Estimates from a network trained on simulations for materials that may not exist (not first-principles results).

formula, space group, theory, elastic stiffness C13 [GPa]
ZrGa3Ir4La2, P-4m2, ML-DFT (r2SCAN), 118
CaMgIn2Ga2, P-3m1, ML-DFT (r2SCAN), 30
La8AsP3S4, R-3m, ML-r2SCAN+rVV10, 58
PtTiSc4, Cm, ML-DFT (r2SCAN), 52
BaRu2B2, I4/mmm, ML-DFT (r2SCAN), 38
Mn3AgGa3Si2, P-62m, ML-DFT (r2SCAN), 57
Pd2La3S3O3, I4/mmm, ML-DFT (r2SCAN), 53
Zr4RuCo3Sr2, P-4m2, ML-DFT (r2SCAN), 42